README: all listed values are machine-learned estimates of what the stated method would give and should not be cited as calculations or measurements. Some random noise has been added.

We report the ML-r2SCAN work of adhesion (energy per area to part the interface into relaxed surfaces, leaving the impurity where the energy is lower) for an overlayer of Bi(0001) on wurtzite-type ZnO(10-10) with 4.5e14 Cl atoms per square centimetre at the buried interface (remark: not checked against measurements) as 0.4 J m⁻².
Using ML-r²SCAN+rVV10, we find that the relaxed work of separation for a layer of Mo(110) on a substrate of orthorhombic perovskite-type LaScO3(010) with F at a dose of 1.1e15 cm^-2 sandwiched between them (remark: this method failed a lab check: a work of adhesion's change between two substrates) is 1.9 J m⁻².
For reference, the ML-r2SCAN work of separation (relaxed, with the impurity staying on whichever surface gives the lower energy) for Au(111) bonded to B-terminated CuAl2-type W2B(001) with 7.6e14 Al atoms per square centimetre in between (remark: not checked against measurements) is 2.3 J m⁻².
Next is Ag(111) in contact with B-type pentoxide-type Nb2O5(111) across an interface containing 1 ML of Mg (remark: not checked against measurements), where ML-r2SCAN puts the relaxed adhesion energy (work per area to split the interface, minimized over which surface keeps the impurity) at 2.2 J m⁻².
ML-r2SCAN | calcium hexaboride-type YB6(111) coated with Sb(0001), with 1.2e15 atoms/cm² of P at the boundary (remark: not checked against measurements) | impurity-modified work of separation | 0.11 J m⁻²
Applied to Bi(0001) on MoN-terminated δ-MoN-type MoN(11-20) with O impurities at 1.2e15 cm⁻² between them (remark: this method has passed no lab check, and failed one on pairs that react), ML-r²SCAN+rVV10 gives the work of separation (relaxed, with the impurity staying on whichever surface gives the lower energy) as 0.5 J m⁻².
For the interface between Ag(111) and pseudobrookite-type Ta3N5(011) containing Al at 11.6 atoms per nm² (remark: this method failed its lab check), we find the ML-r²SCAN+rVV10 work of separation to be 1.9 J m⁻².
With exchange and correlation described by ML-r²SCAN+rVV10, the relaxed separation energy per unit area for Os(0001) on TaN(10-11) (ε-TaN type) with 1.8e14 Zr atoms per square centimetre where the two meet (remark: this method has passed no lab check, and failed one on pairs that react) is 2.9 J m⁻².
Note that the ML-r²SCAN+rVV10 film-substrate work of separation (including relaxation, with the impurity remaining on the surface where it is more stable) for TiAl(101) in contact with orthorhombic perovskite-type CaZrO3(001) across an interface containing S at 9.8 atoms per nm² (remark: this method failed a lab check: a work of adhesion's change between two substrates) is 1.0 J m⁻².
